ML estimates for possibly hypothetical materials (not simulated directly).

Calculations on intermetallic Sc₄RhPt₃ (#123) with ML-DFT-r2SCAN yield a phonon-limited resistivity at 300 K of 11.9 μΩ cm.
With ML-DFT-r2SCAN, we obtain for intermetallic ZrNi₆Al (#12) a phonon-limited resistivity at 300 K of 20.3 μΩ cm.
With ML-DFT-r2SCAN, we obtain for intermetallic SrAl₇Cu₇Pt (#63) a phonon-limited resistivity at 300 K of 14.0 μΩ cm.
With ML-DFT-r2SCAN, we obtain for intermetallic Er₂Pd₂Pb (#127) a phonon-limited resistivity at 300 K of 25.8 μΩ cm.
Calculations on Ti₅P₂C₃ (#166) with ML-DFT-r2SCAN yield a phonon-limited resistivity at 300 K of 24.2 μΩ cm.
With ML-DFT-r2SCAN, we obtain for CaLa5Mg14Si3Pd (P-4m2) a phonon-limited resistivity at 300 K of 65 μΩ cm.
With ML-DFT-r2SCAN, we obtain for Zr3In3Ru2O8 (P-3c1) a phonon-limited resistivity at 300 K of 40.7 μΩ cm.
Calculations on lutetium copper arsenide (LuCu₃As₂) (#12) with ML-DFT-r2SCAN yield a phonon-limited resistivity at 300 K of 49 μΩ cm.
With ML-DFT-r2SCAN, we obtain for intermetallic NbPd₂Sn₃ (#11) a phonon-limited resistivity at 300 K of 58 μΩ cm.
Calculations on TiGeBi (#71) with ML-DFT-r2SCAN yield a phonon-limited resistivity at 300 K of 38.1 μΩ cm.
With ML-DFT-r2SCAN, we obtain for Mg₁₁Zr₂In₁₃Si₆Pd₂ (#107) a phonon-limited resistivity at 300 K of 32.2 μΩ cm.
With ML-DFT-PBEsol, we obtain for Tb2Fe5Si4Rh3C6 (Pmm2) a phonon-limited resistivity at 300 K of 100 μΩ cm.
With ML-DFT-PBEsol, we obtain for Sc₅SiN₄ (#139) a phonon-limited resistivity at 300 K of 24.3 μΩ cm.
Calculations on Y2RhSi (Amm2) with ML-DFT-r2SCAN yield a phonon-limited resistivity at 300 K of 78 μΩ cm.
Calculations on zirconium nickel arsenide (Zr₂NiAs) (#141) with ML-DFT-r2SCAN yield a phonon-limited resistivity at 300 K of 62 μΩ cm.
With ML-DFT-r2SCAN, we obtain for intermetallic MnFeAl (#129) a phonon-limited resistivity at 300 K of 33.0 μΩ cm.